Note: every value here is a machine-learned estimate of the named method's result; none was calculated or measured. Some random noise has been added.

Density functional theory with ML-estimated DFT-HSE06 puts the pairing energy (isolated neutral defects minus neutral pair, positive if bound) for 1L-WS2 with an adsorbed Fe atom sitting right next to one Nb atom adsorbed on the sheet at 3.4 eV.
Question: For 1L-MoTe2 with an adsorbed Au atom sitting right next to a single Ru adatom, what is the neutral-state binding energy in ML-estimated DFT-HSE06? Answer: 1.1 eV.
Checked the ML-estimated DFT-HSE06 complex binding energy for neutral pair from neutral constituents (isolated defects minus complex) for a defect pair of Ni at an interstitial site and vanadium at an interstitial site in GaP (gallium phosphide) and got 1.3 eV.
ML-estimated DFT-HSE06 predicts the binding energy of the complex for neutral pair from neutral constituents (positive = bound) for a strontium–vacancy defect pair ($\mathrm{Sr_{Ga}}$–$\mathrm{v_{O}}$) in beta-Ga$_2$O$_3$ to be about 4.03 eV.
Density functional theory with ML-estimated DFT-HSE06 puts the pairing energy for neutral pair from neutral constituents (positive if bound) for Ge on Zr's site next to interstitial W in monoclinic ZrO2 (P21/c) at 2.6 eV.
For Al on Cu's site next to interstitial Al in Cu2O (Pn-3m), the ML-estimated DFT-HSE06 binding energy of the complex for neutral pair from neutral constituents (positive if bound) is 1.5 eV.
Density functional theory with ML-estimated DFT-HSE06 puts the binding energy (positive if they attract) (between neutral defects) for a pair made of substitutional tantalum on the silicon site and substitutional carbon on the silicon site (Ta_Si–C_Si) in beta-trisilicon tetranitride at 1.2 eV.
Result for substitutional Ag on the In site paired with Ru in an interstitial position in CuAu-type In0.5Ga0.5As (modeled as an ordered alloy), ML-estimated DFT-HSE06 level, binding energy (positive if they attract) (between neutral defects): 1.4 eV.
